A fitted model's guesses for possibly hypothetical materials (not first-principles results).

Calculations on a BaPdS₂(110)/bismuth silicon oxide (110) junction, lattice match 2 with ML-r2SCAN+rVV10 yield an interface dipole of -0.65 eV.
With ML-r²SCAN, we obtain for IrRh₂Co (Cmcm, No. 63) a resistivity times mean free path along best axis of 7.4 ×10⁻¹⁶ Ω m².
With ML-r²SCAN, we obtain for Ni₂SiO₄ (P2₁, No. 4) a volume of 10.16 Å³/atom.
Calculations on Ba4Zn3PbCl16 (R-3m) with ML-r2SCAN+rVV10 yield an electron density of states mass of 2.9 m_e.
With ML-r²SCAN, we obtain for Sr2Rh2Al (Immm) a lowest plasmon of 8.6 eV.
Calculations on AuPd₅Nb₄ (Cmcm, No. 63) with ML-r²SCAN yield a resistivity times mean free path along best axis of 8.7 ×10⁻¹⁶ Ω m².
Calculations on SnRu₂Yb (Fm-3m, No. 225) with ML-r²SCAN yield a magnetisation of 0.049 T.
With ML-r²SCAN, we obtain for InV₂Al₃GeO₁₃ (P1, No. 1) a largest shear d of 8.2 pC/N.
With ML-r²SCAN, we obtain for Fe₄ZrHf₃ (P4/mmm, No. 123) a plasmonic quality −ε1/ε2 at 633 nm of 0.00.
Calculations on In₇NiAg₈Te₁₆ (P-4, No. 81) with ML-r²SCAN yield a lead of parallel spins over the best other order of -4 meV per magnetic atom.
Calculations on the (11-20) surface of Ba4TeO6 (R-3c) with ML-r²SCAN yield a tensile surface stress averaged over directions of 0.46 N/m.
Calculations on Au₇Pt₈Zr₇Mg₇Ce (P6₃/mmc, No. 194) with ML-r²SCAN yield a largest spin moment within a sphere of 0.88 μB.
Calculations on MoSmO₄Cl (P2₁/c, No. 14) with ML-r²SCAN yield a vibrational free energy (600 K) of -77 meV/atom.
With ML-r2SCAN with HSE06 band edges, we obtain for a magnesium antisite on the niobium site (Mg_Nb) in NbMgLa₂O₆ (P2₁/c, No. 14) (remark: further charges may be stable) a transition level below conduction band (0/-1) of 1.56 eV.
Calculations on Ba8PtMg2 (C2/m) with ML-r²SCAN yield an estimated band gap with spin-orbit coupling of 0.00 eV.
Calculations on CaP₂F₁₂ (P1, No. 1) with ML-r2SCAN+SOC yield a conduction spin splitting of 0.0 meV.